compound  space group  method  formation energy [eV per atom]
Pt7SGe2  I4/mmm  ML-DFT-r2SCAN  -0.2
Al8 Si5  No. 87  ML-DFT-r2SCAN  0.1